| Compound | Functional | Remark | Interfacial cleavage energy [J/m²] |
|---|---|---|---|
| Cu<sub>3</sub>Au(111) on Sc-terminated ScB<sub>2</sub>(0001) | ML-r2SCAN+rVV10 | this method failed a lab check | 3.5 |
| TiAl(101) on diamond-type C(110) | ML-r2SCAN+rVV10 | this method failed a lab check | 5.1 |
| Na(110) on ZrSi<sub>2</sub>(001) | ML-r2SCAN+rVV10 | this method failed a lab check | 1.2 |
| Ni(001) on N-terminated Ta<sub>2</sub>N(11−21) | ML-r2SCAN+rVV10 | this method failed a lab check | 3.4 |
| Au(111) on VN(110) | ML-r2SCAN+rVV10 | this method failed a lab check | 2.2 |
| Pd(001) on NiGe(210) | ML-r2SCAN+rVV10 | this method failed a lab check | 3.4 |
| Ta(110) on LaAlO<sub>3</sub>(11−20) | ML-r2SCAN+rVV10 | this method failed a lab check | 2.1 |
| CuZn(110) on ZnF<sub>2</sub>(110) | ML-r2SCAN+rVV10 | this method failed a lab check | 0.6 |
| Al(001) on Si-terminated La<sub>2</sub>SiO<sub>5</sub>(010) | ML-r2SCAN+rVV10 | this method failed a lab check | 0.9 |
| Re(0001) on Nb<sub>2</sub>O<sub>5</sub>(110) | ML-r2SCAN+rVV10 | this method failed a lab check | 1.5 |
| Ag(001) on MoO<sub>3</sub>(100) | ML-r2SCAN+rVV10 | this method failed a lab check | 0.8 |
| Na(110) on TaSi2(11−21) (C40 structure) | ML-r2SCAN+rVV10 | this method failed a lab check | 1.2 |
| Sb(0001) on Al-terminated Ti<sub>2</sub>AlC(0001) | ML-r2SCAN+rVV10 | this method failed a lab check | 0.8 |
| Ta(110) on Al-terminated Nb<sub>2</sub>AlC(0001) | ML-r2SCAN+rVV10 | this method failed a lab check | 4.3 |
| Pt<sub>3</sub>Sn(111) on AlF<sub>3</sub>(01−12) | ML-r2SCAN+rVV10 | this method failed a lab check | 0.3 |
| In(101) on Ru-terminated RuSi(111) | ML-r2SCAN+rVV10 | this method failed a lab check | 2.1 |
| Al(001) on YF3(010) (β-YF3 structure) | ML-r2SCAN+rVV10 | this method failed a lab check | 0.2 |
| CuPd(110) on LiCl(001) | ML-r2SCAN+rVV10 | this method failed a lab check | 0.5 |
| Ir(111) on W<sub>5</sub>Si<sub>3</sub>(101) | ML-r2SCAN+rVV10 | this method failed a lab check | 5.0 |
| Sc(0001) on LaAlO<sub>3</sub>(10−10) | ML-r2SCAN+rVV10 | this method failed a lab check | 2.0 |
| Nb(110) on VN(001) (rock salt structure) | ML-r2SCAN+rVV10 | this method failed a lab check | 3.0 |
| Cr(110) on TaSi<sub>2</sub>(10−11) | ML-r2SCAN+rVV10 | this method failed a lab check | 3.9 |
| AgMg(110) on AlF<sub>3</sub>(10−10) | ML-r2SCAN+rVV10 | this method failed a lab check | 0.5 |
| Fe(110) on Hf-ended HfB2(0001) (aluminium diboride structure) | ML-r2SCAN+rVV10 | this method failed a lab check | 4.8 |
| Al(111) on NiSi(011) (MnP structure) | ML-r2SCAN+rVV10 | this method failed a lab check | 2.3 |
| Sn(100) on C-terminated Ti<sub>3</sub>AlC(001) | ML-r2SCAN+rVV10 | this method failed a lab check | 1.9 |
| Ru(0001) on Si-terminated Mo<sub>3</sub>Si(110) | ML-r2SCAN+rVV10 | this method failed a lab check | 4.5 |
| NiAl(110) on BaO-ended BaZrO3(001) (cubic perovskite structure) | ML-r2SCAN+rVV10 | this method failed a lab check | 1.0 |
| Pd(111) on Pd2Si(0001) (Fe2P structure) | ML-r2SCAN+rVV10 | this method failed a lab check | 3.4 |
| Re(0001) on IrSi(010) | ML-r2SCAN+rVV10 | this method failed a lab check | 4.6 |
| Fe(110) on TaC(001) | ML-r2SCAN+rVV10 | this method failed a lab check | 3.4 |
| Hf(0001) on Nb-terminated Nb<sub>2</sub>AlC(0001) | ML-r2SCAN+rVV10 | this method failed a lab check | 4.5 |